None of the values below was calculated or measured; each is a machine-learned estimate of what the named method would yield. Some random noise has been added.

For the W(110)/CaO(110) (rock salt structure) boundary decorated with Mn impurities at 6.2e14 cm⁻² (remark: not checked against measurements), we find the ML-estimated r2SCAN relaxed work of adhesion to be 2.9 J/m².
The table lists the ML-estimated r2SCAN+rVV10 relaxed interfacial work of separation for Ni2B(101) (CuAl2 structure) coated with Sn(100), with 1/4 ML of Mg at the boundary (remark: this method has passed no lab check, and failed one on pairs that react) as about 2.4 J/m2.
The ML-estimated r2SCAN data give the relaxed separation work (lower of the values for leaving the impurity on the film or on the substrate) for an interface holding 1.3e15 atoms/cm² of B between Ni(111) and Pt-ended PtCoO2(0001) (delafossite structure) (remark: not checked against measurements) as 4.57 J/m².
[ML-estimated r2SCAN] The relaxed adhesion energy (work per area to split the interface, minimized over which surface keeps the impurity) for Tl(0001) on O-ended delafossite-type PtCoO2(0001) with Cl impurities at 5.6e14 cm⁻² where the two meet (remark: not checked against measurements) is 1.39 J/m2.
Evaluating the relaxed film-substrate work of separation for the Au(001)/delafossite-type PtCoO2(01-12) junction incorporating 2.3 atoms/nm² of H (remark: this method has passed no lab check, and failed one on pairs that react) with ML-estimated r2SCAN+rVV10 gives 1.8 J/m2.
For reference, the ML-estimated r2SCAN interfacial work of separation for B-ended NbB2(0001) (aluminium diboride structure) coated with CuAu(101), with a sheet density of 1.0e15 Zr atoms per cm² at the boundary (remark: not checked against measurements) is 3.1 J/m2.
Note that the ML-estimated r2SCAN+rVV10 interfacial work of separation for baddeleyite-type HfO2(-111) coated with Au(001), with 10.3 atoms of S per square nanometre at the boundary (remark: this method failed a lab check: a work of adhesion's change between two substrates) is 0.8 J/m2.
The ML-estimated r2SCAN+rVV10 work of separation after relaxation for the CuPd(110)/Hf-ended SrHfO3(101) (orthorhombic perovskite structure) interface with 6.0e14 atoms/cm² of F (remark: this method failed a lab check: a work of adhesion's change between two substrates) is 1.3 J/m2.
In the ML-estimated r2SCAN description of the interface between Cr(110) and rock salt-type NaCl(001) containing 6.5 atoms of F per square nanometre (remark: not checked against measurements), the relaxed separation work (lower of the values for leaving the impurity on the film or on the substrate) is 0.0 J/m².
When the Ir(111)/VN(001) (rock salt structure) junction incorporating B at an areal density of 6.5 nm^-2 (remark: this method has passed no lab check, and failed one on pairs that react) is treated with ML-estimated r2SCAN+rVV10, the relaxed film-substrate work of separation is 2.87 J/m².
ML-estimated r2SCAN relaxed work of separation (cost per unit area of detaching the film, with the impurity on the more favourable face) for K(110) in contact with GaN(10-10) (wurtzite structure) across an interface containing C at a dose of 3.9e14 cm^-2 (remark: not checked against measurements): about 1.0 J/m2.
